These calculated values have been blurred a little, so none is exact

Crystal & Case & Theory & Remark & Result \\
\hline
wurtzite GaN & F_i-H_i pair & approximate HSE06 & F_i–H_i can rearrange into a lower defect; F_i can rearrange into a lower defect & complex binding energy with E_F at the conduction band's bottom 0.64 eV \\
monoclinic HfO2 & Sn occupying one Hf site and one N atom in an interstitial position on neighbouring sites & approximate HSE06 & N_i can rearrange into a lower defect & binding energy (positive if they attract) (Sn_Hf(0) + N_i(+1) → Sn_Hf–N_i(+1)) 0.36 eV \\